ML-r2SCAN+rVV10 predicts that amorphous Si66W25Zn9 oxide (remark: a learned potential made the glass) has a modulus of elasticity of 48.7 GPa.
ML-r2SCAN+rVV10 predicts that non-crystalline Ge–Si–As–Se (16 at.% Ge, 14 at.% Si, 5 at.% As and 65 at.% Se) (remark: a learned potential made the glass) has a modulus of elasticity of 14.0 GPa.